# Values estimated by a neural network for possibly hypothetical materials (not simulated directly)

Mg₂SbN₃ (Cmc2₁, No. 36), Ir substituting for Sb by ML-r²SCAN with HSE06 band edges (remark: further charges may be stable) -> transition level ε(+/0) measured from the VBM 1.28 eV
Ag₂GaAlO₄ (P3̄m1, No. 164), Ge substituting for Al by ML-hybrid DFT (HSE06) (remark: further charges may be stable) -> transition level ε(+/0) measured from the VBM 2.40 eV
Ge2ON2 (Cmc21), As on Ge's site by ML-r²SCAN with HSE06 band edges (remark: further charges may be stable) -> transition level ε(+/0) measured from the VBM 3.43 eV
KBa2Ga2F11 (I4/mmm), S on F's site by ML-hybrid DFT (HSE06) (remark: further charges may be stable) -> transition level ε(+/0) measured from the VBM 3.65 eV
KGaS2 (Cc), Ga on K's site by ML-r²SCAN with HSE06 band edges (remark: further charges may be stable) -> transition level ε(+/0) measured from the VBM 1.40 eV
Sn₃GeO₈ (Immm, No. 71), Sb substituting for Sn by ML-DD-RSH-CAM (remark: further charges may be stable) -> transition level ε(+/0) measured from the VBM 4.12 eV
SrPdS₂ (Pc, No. 7), S on the Pd site by ML-r²SCAN+rVV10 with HSE06 band edges (remark: further charges may be stable) -> transition level ε(+/0) measured from the VBM 0.54 eV
Mg₂TeS (Cm, No. 8), F substituting for S by ML-hybrid DFT (HSE06) (remark: further charges may be stable) -> transition level ε(+/0) measured from the VBM 2.31 eV
ZnGaAsS (R3m), Si on Ga's site by ML-r²SCAN with HSE06 band edges (remark: further charges may be stable) -> transition level ε(+/0) measured from the VBM 1.90 eV
α-HfW₂O₈, Nb substituting for Hf by ML-hybrid DFT (HSE06) (remark: further charges may be stable) -> transition level ε(+/0) measured from the VBM 3.66 eV
Mg₃V₂O₈ (R3̄m, No. 166), F substituting for O by ML-r²SCAN with HSE06 band edges (remark: further charges may be stable) -> transition level ε(+/0) measured from the VBM 2.92 eV
CuInGeSe₄ (I4̄, No. 82), N substituting for Ge by ML-hybrid DFT (HSE06) (remark: further charges may be stable) -> transition level ε(+/0) measured from the VBM 0.66 eV
BaGa₂GeTe₅ (I4/mmm, No. 139), Ba on the Ge site by ML-hybrid DFT (HSE06) (remark: further charges may be stable) -> transition level ε(+/0) measured from the VBM 0.01 eV
Pd₃ZrS₈ (R3̄m, No. 166), native Pd interstitial by ML-hybrid DFT (HSE06) (remark: further charges may be stable) -> transition level ε(+/0) measured from the VBM 0.76 eV
Hf₇ZrO₁₆ (P1̄, No. 2), Ti substituting for Zr by ML-r²SCAN with HSE06 band edges (remark: further charges may be stable) -> transition level ε(+/0) measured from the VBM 0.52 eV
Ca₃GeO₅ (P2₁, No. 4), vacant O site by ML-DD-RSH-CAM (remark: further charges may be stable) -> transition level ε(+/0) measured from the VBM 5.54 eV
CuGeVO₄ (Cmcm, No. 63), P substituting for Ge by ML-DD-RSH-CAM (remark: further charges may be stable) -> transition level ε(+/0) measured from the VBM 2.23 eV
scheelite-type YPO₄, native O interstitial by ML-hybrid DFT (HSE06) (remark: further charges may be stable) -> transition level ε(+/0) measured from the VBM 1.14 eV
Cu₂CdSnSe₃S (Cm, No. 8), Al substituting for Sn by ML-r²SCAN with HSE06 band edges (remark: further charges may be stable) -> transition level ε(+/0) measured from the VBM 0.01 eV
NaAlTe₂ (I4̄2d, No. 122), Te on the Al site by ML-r²SCAN+rVV10 with HSE06 band edges (remark: further charges may be stable) -> transition level ε(+/0) measured from the VBM 0.97 eV
SOBr₂ (Pccm, No. 49), vacant O site by ML-hybrid DFT (HSE06) (remark: further charges may be stable) -> transition level ε(+/0) measured from the VBM 0.47 eV
Sr₂In₂O₅ (Ima2, No. 46), Tm substituting for Sr by ML-hybrid DFT (HSE06) (remark: further charges may be stable; 4f levels left out) -> transition level ε(+/0) measured from the VBM 2.33 eV
Cd₂GeSiP₄ (I4̄, No. 82), Sm substituting for Cd by ML-r²SCAN with HSE06 band edges (remark: further charges may be stable; 4f levels left out) -> transition level ε(+/0) measured from the VBM 1.82 eV
InGaAs₂ (I4̄2d, No. 122), Si substituting for Ga by ML-DD-RSH-CAM (remark: further charges may be stable) -> transition level ε(+/0) measured from the VBM 0.95 eV